Estimates for ideal, clean interfaces

ML-r2SCAN+rVV10 predicts that NiB(010) [Cmcm] grown on Co2FeAl(111) [Fm-3m] has a work of separation of 4.22 J m-2.
ML-r2SCAN+rVV10 predicts that YCo5(10-10) [P6/mmm] grown on KF(100) [Fm-3m] (remark: this method failed a lab check: work of separation) has a work of separation of 0.55 J m-2.
ML-r2SCAN+rVV10 predicts that PtSb(10-10) [P6_3/mmc] grown on Cu3Ge(100) [Pmmn] has a work of separation of 1.39 J m-2.
ML-r2SCAN+rVV10 gives Fm-3m YSe(100) on P63/mmc Zr(10-11) a work of separation of 1.76 J m-2.